{"formula": "Ag2HgZn2", "sg": "I4mm, tetragonal", "case": "paired Ag-on-Hg and Hg-on-Ag antisites, charge: 0", "xc": "ML-r2SCAN meta-GGA", "energy to exchange two nearby atoms [eV]": -0.04}
{"formula": "BaTi4O9", "sg": "Pmmn, orthorhombic", "case": "chlorine-for-oxygen substitution (Cl_O)", "xc": "ML-DD-RSH-CAM", "remark": "further charges may be stable", "transition level above valence band (+1/0) [eV]": 4.20}
{"formula": "Ca4CuIn (20-1) surface", "sg": "C2/c, monoclinic", "xc": "ML-r2SCAN meta-GGA", "work function [eV]": 2.95}
{"formula": "WO2F2 bilayer", "xc": "ML-r2SCAN+rVV10", "remark": "this method failed a lab check", "work of separation [J/m²]": 0.350}
{"formula": "Mg2W4Si5", "sg": "Ibam, orthorhombic", "xc": "ML-r2SCAN meta-GGA", "plasma frequency [eV]": 2.23}
{"formula": "Mg(0001) on HfGeO4(112) (scheelite structure)", "xc": "ML-r2SCAN+rVV10 with HSE06 band edges", "electron barrier [eV]": 2.00}
{"formula": "Sc3PtN (001) surface", "sg": "Pnma, orthorhombic", "xc": "ML-DFT (PBEsol)", "work function [eV]": 2.66}
{"formula": "Cu(001) on a LaOCl(001) (matlockite type) substrate", "xc": "ML-r2SCAN+rVV10 with HSE06 band edges", "electron barrier [eV]": 1.57}
{"formula": "La4Sb2AsSe", "sg": "P2/m, monoclinic", "xc": "ML-r2SCAN+rVV10", "bulk modulus [GPa]": 65}
{"formula": "Hf2N2S", "sg": "P-3m1", "case": "neutral N vacancy, N-rich", "xc": "ML-r2SCAN meta-GGA", "defect formation energy [eV]": 3.56}
{"formula": "BaMn3O6", "sg": "C2", "xc": "an ML model of an optimally tuned hybrid with spin-orbit coupling", "estimated band gap [eV]": 2.58}
{"formula": "CsNiCl3 (20-21) surface", "sg": "P63/mmc, hexagonal", "case": "from the bulk band edges", "xc": "ML-HSE06 hybrid DFT", "ionization potential [eV]": 7.51}
{"formula": "Fd-3m Ti2C(111) on I-42d ZnSnP2(110)", "xc": "ML-r2SCAN+rVV10 with HSE06 band edges", "remark": "this method failed a lab check", "electron barrier [eV]": 0.76}
{"formula": "Re in Ni at 650 K", "xc": "ML-r2SCAN meta-GGA", "free energy of segregation to grain boundaries [eV]": -0.16}
{"formula": "AlVO4", "sg": "Cmcm", "case": "V on Al's site, in the growth that favours it most", "xc": "ML-r2SCAN with HSE06 band edges", "remark": "further charges may be stable", "formation energy with Fermi level in mid gap [eV]": 0.23}
{"formula": "La2Sn2Te3Pd6W2 (0001) surface", "sg": "P63/mmc, hexagonal", "xc": "ML-r2SCAN meta-GGA", "work function [eV]": 4.43}
{"formula": "amorphous Ga2O3-ZnO (molar ratio 51.5:48.5)", "xc": "ML-r2SCAN meta-GGA", "remark": "a learned potential made the glass", "static dielectric constant": 11.6}
{"formula": "Ag", "sg": "Fm-3m, cubic", "case": "cobalt dissolved at low concentration", "xc": "ML-r2SCAN meta-GGA", "heat of solution from its element [eV]": 1.19}
{"formula": "Hf3RuTl4 (001) surface", "sg": "Immm, orthorhombic", "xc": "ML-r2SCAN meta-GGA", "work function [eV]": 3.87}
{"formula": "β-Al0.25Ga1.75O3/β-Al0.75In0.5Ga0.75O3 on β-Al1.25In0.5Ga0.25O3(001)", "xc": "an ML model of a dielectric-dependent hybrid + spin-orbit coupling", "remark": "this method failed a lab check", "electron barrier from the first layer into the second [eV]": -0.10}
{"formula": "amorphous Sn44Zn28Al15Hf13 oxide", "xc": "ML-r2SCAN+rVV10", "remark": "a learned potential made the glass", "Young's modulus [GPa]": 128}
{"formula": "amorphous B0.65P0.26La0.09O1.15N0.4", "xc": "ML-r2SCAN meta-GGA", "remark": "a learned potential made the glass", "static dielectric constant": 6.19}
{"formula": "ScNbO4 (100) surface", "sg": "Cmmm, orthorhombic", "case": "from the bulk band edges", "xc": "ML-r2SCAN meta-GGA", "ionization potential [eV]": 7.45}
{"formula": "amorphous As50Ga33Te17", "xc": "an ML model of a learned potential", "density [g/cm³]": 4.93}